# Machine-learning estimates (not simulated directly)

We ran ML-r2SCAN on Bi$_{23.2}$La$_{15.5}$Sc$_{6.8}$O$_{27.3}$N$_{27.3}$ glass (remark: a learned potential made the glass) and found that its static dielectric constant ε$_0$ is 26.3.

When Hf-La-B-O glass (cation ratio Hf:La:B = 52:31:17) is calculated with ML-r2SCAN (remark: a learned potential made the glass), the static dielectric constant ε$_0$ is 18.8.

When germanium-antimony-selenium glass (14 at.% Ge, 15 at.% Sb and 71 at.% Se) is calculated with ML-r2SCAN (remark: a learned potential made the glass), the static dielectric constant ε$_0$ is 13.0.

When Si-Y-Al-O glass (cation ratio Si:Y:Al = 47:43:10) is calculated with ML-r2SCAN (remark: a learned potential made the glass), the static dielectric constant ε$_0$ is 10.1.

We ran ML-r2SCAN on B-Si-Mg-P-O glass (cation ratio B:Si:Mg:P = 55:18:17:10) (remark: a learned potential made the glass) and found that its static dielectric constant ε$_0$ is 4.49.

When Hf-Zr-La-O glass (cation ratio Hf:Zr:La = 55:29:16) is calculated with ML-r2SCAN (remark: a learned potential made the glass), the static dielectric constant ε$_0$ is 21.5.

When Al-Mg-Si-O glass (cation ratio Al:Mg:Si = 48:32:20) is calculated with ML-r2SCAN (remark: a learned potential made the glass), the static dielectric constant ε$_0$ is 7.9.

We ran ML-r2SCAN on amorphous Si44Hf41Zr15 oxide (remark: a learned potential made the glass) and found that its static dielectric constant ε$_0$ is 10.6.

We ran ML-r2SCAN on Ta-Sn-W-O glass (cation ratio Ta:Sn:W = 72:15:13) (remark: a learned potential made the glass) and found that its static dielectric constant ε$_0$ is 16.8.

We ran ML-r2SCAN on amorphous Al60Hf33Mg7 oxide (remark: a learned potential made the glass) and found that its static dielectric constant ε$_0$ is 12.3.

When amorphous Si63Al37 oxynitride with 32% N is calculated with ML-r2SCAN (remark: a learned potential made the glass), the static dielectric constant ε$_0$ is 6.91.

When tungsten-silver-antimony-sulfur glass (17 at.% W, 5 at.% Ag, 29 at.% Sb and 49 at.% S) is calculated with ML-r2SCAN (remark: a learned potential made the glass), the static dielectric constant ε$_0$ is 19.9.

We ran ML-r2SCAN on amorphous Sb30Se32S38 (remark: a learned potential made the glass) and found that its static dielectric constant ε$_0$ is 19.5.

When germanium-tellurium-selenium glass (40 at.% Ge, 31 at.% Te and 29 at.% Se) is calculated with ML-r2SCAN (remark: a learned potential made the glass), the static dielectric constant ε$_0$ is 19.4.

We ran ML-r2SCAN on amorphous La34S26Te40 (remark: a learned potential made the glass) and found that its static dielectric constant ε$_0$ is 24.7.

We ran ML-r2SCAN on Si-Al-Y-O glass (cation ratio Si:Al:Y = 47:43:10) (remark: a learned potential made the glass) and found that its static dielectric constant ε$_0$ is 6.68.

We ran ML-r2SCAN on amorphous Si85P9B6 oxide (remark: a learned potential made the glass) and found that its static dielectric constant ε$_0$ is 3.83.

We ran ML-r2SCAN on Si$_{27.4}$Ca$_{10.1}$B$_{4.6}$O$_{30.1}$N$_{27.8}$ glass (remark: a learned potential made the glass) and found that its static dielectric constant ε$_0$ is 8.4.

When amorphous Mo58Y42 oxide is calculated with ML-r2SCAN (remark: a learned potential made the glass), the static dielectric constant ε$_0$ is 15.4.

When Zn-Ge-Sn-In-O glass (cation ratio Zn:Ge:Sn:In = 65:16:12:7) is calculated with ML-r2SCAN (remark: a learned potential made the glass), the static dielectric constant ε$_0$ is 12.8.

We ran ML-r2SCAN on amorphous Si55Mg38B7 oxynitride with 35% N (remark: a learned potential made the glass) and found that its static dielectric constant ε$_0$ is 7.9.

When amorphous Hf29Te41S30 is calculated with ML-r2SCAN (remark: a learned potential made the glass), the static dielectric constant ε$_0$ is 20.5.

We ran ML-r2SCAN on amorphous Zn48Mg35Ga17 oxide (remark: a learned potential made the glass) and found that its static dielectric constant ε$_0$ is 11.1.

We ran ML-r2SCAN on Si$_{37.7}$Zr$_{2.8}$O$_{16}$N$_{43.4}$ glass (remark: a learned potential made the glass) and found that its static dielectric constant ε$_0$ is 8.4.